Ni5Ga (C2/m) by ML-r2SCAN → logarithmic derivative of the magnetic moment with respect to volume 1.5
Pt2CuB6 (P6/mmm) by ML-r2SCAN → min. plasma freq. 4.2 eV
Ca2PtAuIn4 (Amm2) by ML-r2SCAN → energy of cohesion 3.6 eV/atom
Hg3GaInSe6 (R3) by ML-r2SCAN → abs(d_h) 2.1 pC/N
CoGe2TeRuO10 (P2/c) by ML-r2SCAN → splitting between the lowest CB and the next like-spin CB 0.0 eV
Zn5H5FP2 (P21/c) by ML-r2SCAN+rVV10 shifted to the HSE06 gap → optical anisotropy Δn in the long-wavelength limit 0.14
CaMnGa2 (P21) by ML-r2SCAN → average sound velocity 3.0 km s⁻¹